## Lu3O4 in Pnma
ML-DFT (r2SCAN) results
εs: 18.8

## Na5Mg2LaF12 in P21/c
ML-r2SCAN+U, with HSE06's ε∞ results
εs: 9.2

## CaSn(PO4)2 in C2/c
ML-DFT (r2SCAN) results
εs: 8.3

## BaPb2(SO4)3 in P1
ML-r2SCANh results
εs: 16.9

## SrLaNiTaO6 in Pc
ML-r2SCAN+U, with HSE06's ε∞ results
εs: 22.2

## Cu(BF4)2 in C2/m
ML-r2SCAN+U and HSE06 results
εs: 4.10

## ZnNiO2 in Pna2_1
ML-r2SCAN+U and HSE06 results
εs: 8.1

## NbVCrMoSO14 in Cm
ML-r2SCAN and r2SCAN+rVV10 results
εs: 15.9